These calculated values have been blurred a little, so none is exact.

For a system consisting of La on Hf's site next to P on Si's site in HfSiO4 (I41/amd), the approximate hybrid DFT (HSE06) transition level below conduction band (0/-2) is about 1.60 eV.
In approximate hybrid DFT (HSE06), the transition level below conduction band (+1/0) associated with a defect pair of C at the O position and Ca at the Hf position in monoclinic HfO2 (P21/c) (remark: the host may rearrange around C_O–Ca_Hf(+1)) is about 2.0 eV.
The approximate hybrid DFT (HSE06) data give the transition level below conduction band (+1/0) for N on O's site in alpha-quartz GeO2 (P3121) as 4.3 eV.
Here the transition level below conduction band (+1/0) for Ga at the Sn position in cassiterite (SnO2) is given by approximate hybrid DFT (HSE06) as about 2.32 eV.
Note on an oxygen divacancy in zircon-type ZrSiO4: transition level below conduction band (-2/-3) with approximate hybrid DFT (HSE06) is 0.47 eV.
When a defect pair of F at the O position and a N-on-O antisite defect in sinoite (Si2N2O) (remark: F_O–N_O(-2) has rearranged away from the named sites) is treated with approximate hybrid DFT (HSE06), the transition level below conduction band (0/-2) is about 2.86 eV.
Note on Cd at the Al position in wurtzite AlN: transition level below conduction band (+1/0) with approximate hybrid DFT (HSE06) is about 5.59 eV.
The approximate hybrid DFT (HSE06) data give the transition level below conduction band (+1/0) for a lanthanum–oxygen divacancy in rhombohedral LaAlO3 (R-3c) as about 5.06 eV.
Applied to a defect pair of Si at the B position and a vacancy on the B sublattice in cubic BN (F-43m), approximate hybrid DFT (HSE06) gives the transition level below conduction band (+1/0) as 4.45 eV.
At the approximate hybrid DFT (HSE06) level, the transition level below conduction band (+1/0) for a defect pair of S at the P position and a vacancy on the In sublattice in ZB InP (remark: S_P–v_In(+1) can rearrange into a lower defect; S_P–v_In can rearrange into a lower defect) is 1.50 eV.
Evaluating the transition level below conduction band (+1/0) for a defect pair of Hf at the In position and Li at the Zn position in monoclinic InGaZnO4 (P2/m, compositionally ordered alloy) with approximate hybrid DFT (HSE06) gives about 2.9 eV.
Note on a defect pair of Be at the B position and Mg at the B position in c-BN: transition level below conduction band (0/-1) with approximate hybrid DFT (HSE06) is about 5.2 eV.
For the transition level below conduction band (+1/0) for Al on Y's site next to Hf on Y's site in cubic Y2O3 (Ia-3), the approximate hybrid DFT (HSE06) value is 0.50 eV.
For the transition level below conduction band (+3/+2) of N on O's site next to N on O's site in HfO2 (Pca21), approximate hybrid DFT (HSE06) yields about 4.10 eV.
If approximate hybrid DFT (HSE06) is used for a defect pair of Si at the As position and Si at the As position in zinc-blende GaAs (F-43m), the resulting transition level below conduction band (-1/-2) is 1.64 eV.
